- Tl-doped Cu at 700 K: ML-r2SCAN free energy of segregation to grain boundaries -0.73 eV
- Zr-doped hcp-Co at 450 K: ML-r2SCAN free energy of segregation to grain boundaries -0.91 eV
- Ti in Pd at 450 K: ML-r2SCAN free energy of segregation to grain boundaries -0.03 eV
- Hf-doped Al at 450 K: ML-r2SCAN free energy of segregation to grain boundaries -0.34 eV
- Si in Ni at 800 K: ML-r2SCAN free energy of segregation to grain boundaries -0.39 eV
- N-doped Ti at 750 K: ML-r2SCAN free energy of segregation to grain boundaries -0.05 eV
- Te-doped hcp-Co at 700 K: ML-r2SCAN free energy of segregation to grain boundaries -0.76 eV
- Y in Pt at 900 K: ML-r2SCAN free energy of segregation to grain boundaries -0.66 eV
- Mg-doped Ru at 650 K: ML-r2SCAN free energy of segregation to grain boundaries -0.57 eV
- Zn in Al at 500 K: ML-r2SCAN free energy of segregation to grain boundaries -0.16 eV
- Au-doped Pt at 650 K: ML-r2SCAN free energy of segregation to grain boundaries -0.16 eV
- S-doped Cu at 700 K: ML-r2SCAN free energy of segregation to grain boundaries -0.96 eV
- H-doped Ta at 550 K: ML-r2SCAN free energy of segregation to grain boundaries -0.62 eV
- Zr-doped Co at 400 K: ML-r2SCAN free energy of segregation to grain boundaries -1.00 eV
- Cd in Au at 750 K: ML-r2SCAN free energy of segregation to grain boundaries -0.23 eV
- Mo in Co at 800 K: ML-r2SCAN free energy of segregation to grain boundaries -0.28 eV
- N-doped Cu at 400 K: ML-r2SCAN free energy of segregation to grain boundaries -0.68 eV
- Cr-doped Ag at 600 K: ML-r2SCAN free energy of segregation to grain boundaries -0.04 eV
- Al-doped Au at 550 K: ML-r2SCAN free energy of segregation to grain boundaries -0.29 eV
- Y in Ti at 900 K: ML-r2SCAN free energy of segregation to grain boundaries -0.25 eV
- Na in Ag at 600 K: ML-r2SCAN free energy of segregation to grain boundaries -0.25 eV
- Sc-doped Au at 550 K: ML-r2SCAN free energy of segregation to grain boundaries -0.16 eV
- Ga-doped W at 550 K: ML-r2SCAN free energy of segregation to grain boundaries -1.01 eV